Estimates from a network trained on simulations for known or invented materials (not simulated directly).

| compound | space group | system | theory | remark | result |
|---|---|---|---|---|---|
| U$_{6}$CuTe$_{2}$ | Pnma | - | ML-r²SCAN+rVV10 | - | Poisson's coefficient ν 0.257 |
| LaMgNb(10-10) surface | P-62m | - | ML-r2SCAN meta-GGA | - | azimuthally averaged tensile surface stress 0.72 N/m |
| Ba$_{3}$Ta$_{2}$O$_{8}$ | R-3m | O self-interstitial (O$_{\mathrm{i}}$) | ML-DD-RSH-CAM | further charges may be stable | donor ionization energy (0/+1) 5.94 eV |
| Rh$_{2}$Ni | P6/mmm | - | ML-r2SCAN meta-GGA | - | worst-axis ρ$_{0λ}$ 7.1 ×10⁻¹⁶ Ω m² |
| Sc$_{12}$V$_{2}$Sn$_{3}$Te$_{3}$S$_{4}$ | C2/c | - | ML-r2SCAN meta-GGA | - | magnetization M 0.001 Bohr magnetons per atom |
| CuGa$_{3}$O$_{6}$ | Ia-3 | T = 300 K | ML-r2SCAN meta-GGA | - | cutoff frequency for 90% of the phonon heat transport 190 1/cm |
| Li$_{9}$NTe$_{3}$ | Pm-3m | - | ML-r²SCAN shifted to the HSE06 gap | - | n at 589 nm 2.45 |
| KBaVO$_{4}$ | P-4 | - | ML-r2SCAN meta-GGA | - | energy separation between the two highest valence bands 0.001 eV |
| CaMg4 | Immm | - | ML-r2SCAN meta-GGA | - | ρ$_{calc}$ 1.77 g/cm3 |
| Y$_{3}$Ag$_{3}$Ge$_{13}$Te$_{5}$S$_{6}$ | P4/mmm | - | ML-r2SCAN meta-GGA | - | reflectivity at the dip 42.9 % |
| KMgB$_{3}$O$_{6}$ | C2/c | - | ML-r2SCAN meta-GGA | - | average speed of sound 3.34 km/s |
| PtScPd$_{2}$ | Fm-3m | - | ML-DFT-LDA | - | DOS at E$_{F}$ 0.523 per eV per atom |